A fitted model's guesses (not first-principles results)

Formula & Space group & Case & Theory & Remark & Transition level above valence band (+1/0) [eV] \\
\hline
MnY₂O₄ & Fd-3m & native O interstitial & ML-HSE06 & further charges may be stable & 0.55 \\